Crystal, Space group, Functional, Hole mass [m_e]
monoclinic AcB2Br12Tl3, P21/c, ML-r²SCAN+rVV10, 3.7
triclinic FrMn(HSO4)(SO4)·2H2O, P1, ML-r²SCAN+U, 15.4
triclinic Ca2Co5Fe3O23W3, P-1, ML-r²SCAN+U, 7.1
triclinic Co2CuF12, P-1, ML-r²SCAN+U+rVV10, 10.6
CaFeMgSbO6, F-43m, ML-r2SCAN meta-GGA, 1.93
orthorhombic Ca4SSe2Te, Imma, ML-r²SCAN+rVV10, 0.66
monoclinic LaS6Y3, P21/m, ML-r²SCAN+rVV10, 0.80
Cd6SnSe8, F-43m, ML-r²SCAN+rVV10, 0.89
cubic Ba2O6PuY, Fm-3m, ML-r2SCAN meta-GGA, 6.4
tetragonal HfN4SnZn2, I-4, ML-r²SCAN+rVV10, 1.48
tetragonal Br6CaCs2Sr, P4/mmm, ML-r²SCAN+rVV10, 1.75
Cs2Pb2O3, I213, ML-r²SCAN+rVV10, 0.46